{"compound": "In₀.₆₂₅Ga₀.₃₇₅As/In₀.₉₃₇₅Al₀.₀₆₂₅As₀.₅Sb₀.₅ heterostructure, (001) orientation, at the in-plane lattice constant of InP", "method": "ML-HSE06 with spin–orbit coupling", "remark": "this method failed a lab check", "hole barrier from the first layer into the second [eV]": -0.65}
{"compound": "La₀.₅Y₀.₅Al₀.₅In₀.₅O₃/BiGaO₃ heterostructure, (001) orientation, at the in-plane lattice constant of Na₀.₅Ag₀.₅Ta₀.₅Nb₀.₅O₃", "method": "an ML model of a dielectric-dependent hybrid with spin–orbit coupling", "remark": "this method failed a lab check", "hole barrier from the first layer into the second [eV]": -1.17}